Estimates from a network trained on simulations for possibly hypothetical materials (not first-principles results)

SrIrGe [P4/nmm] / ML-r2SCAN / reflectance (550 nm) 42.2 %
CaHf4Al3Fe5Ni [I-4] / ML-r2SCAN / longitudinal sound speed 4.72 km/s
Fe4Ir3 [I4/mmm] / ML-r2SCAN / elastic constant (C66) 102.3 GPa
C12H28Br12Cu6N4Ge [R-3] / ML-r2SCAN+rVV10 / volume 13.0 Å³/atom
Hf6Zr9FeB6Ru20 [P-3m1] / ML-r2SCAN / least unscreened plasma energy over polarisations 2.36 eV
LaZn2Si5Pd3Pt12 [R3] / ML-r2SCAN / colour CIELAB (L*) 78.0
LaCu3Sn2 [C2/m] / ML-r2SCAN / resistivity times mean free path 23.8 ×10⁻¹⁶ Ω m²
Cu2Te [Pmmn] / ML-r2SCAN / resistivity times mean free path along best axis 59.8 ×10⁻¹⁶ Ω m²
ZrFeIrAl [F-43m] / ML-r2SCAN shifted to the HSE06 gap + spin-orbit coupling / refractive index at long wavelengths 5.07
SrAs2S6 [R3] / ML-r2SCAN+rVV10 / zero point energy 37.6 meV/atom
ScHf3C4 [C2/m] / ML-r2SCAN / Debye temperature 564 K
Al3S5 [P-1] / ML-r2SCAN / elastic constant (C11) 77 GPa
ScAs3O9 [Cc], at 300 K / ML-r2SCAN / heat capacity weighted anharmonic linewidth percent of frequency 2.88
HfP2O6F2 [P-3m1] / ML-r2SCAN+rVV10 / estimated least direct gap with spin-orbit coupling 5.46 eV
O6N16 [P6_3/m] / ML-DD-r2SCANH / excess of the least direct gap over the band gap by DD-r2SCANH 0.028 eV
MgTiRhPd [F-43m] / ML-r2SCAN / interband ε2 (1.5 eV) 15.8